Machine-learning estimates, not calculations

With surrogate hybrid DFT (HSE06), we obtain for Y on Si's site next to interstitial N in α-quartz SiO2 (P3221) (remark: shallow levels aren't counted) a transition level above valence band (+2/+1) of 0.34 eV.

Calculations on the Ag-Sn pair (AgSi–SnSi) in diamond cubic silicon (Fd-3m, No. 227) with estimated hybrid DFT (HSE06) (remark: shallow levels aren't counted) yield a transition level above valence band (+1/0) of 0.2 eV.

Calculations on the N-Si pair (NO–SiLa) in hexagonal lanthanum oxide with ML-hybrid DFT (HSE06) (remark: shallow levels aren't counted) yield a transition level above valence band (+5/+4) of 1.72 eV.

Calculations on W migration by the interstitial mechanism in HfO2 (Pca21) (polar orthorhombic, charge +4) with estimated DFT (r2SCAN) yield a migration barrier of 2.55 eV.

With ML-estimated hybrid DFT (HSE06), we obtain for the Ca-O pair (Ca_Al–O_i) in 2H-aluminum nitride a binding energy (positive if they attract) (Fermi level at the valence band's top) of 0.77 eV.

Calculations on C on O's site next to Cu on Ti's site in anatase TiO2 (I41/amd) with ML-hybrid DFT (HSE06) yield a binding energy (positive if they attract) (between neutral defects) of 6.98 eV.

Calculations on a vacancy of O next to interstitial Ge in rutile GeO2 (P42/mnm) with ML-predicted hybrid DFT (HSE06) yield a binding energy (positive if they attract) (v_O(0) + Ge_i(0) → v_O–Ge_i(0)) of 2.91 eV.

With ML-predicted hybrid DFT (HSE06), we obtain for the Si-Na pair (Si_Zr–Na_i) in monoclinic HZO (Pc, No. 7) (ordered alloy phase) (remark: shallow levels aren't counted) a transition level below conduction band (+1/0) of 0.63 eV.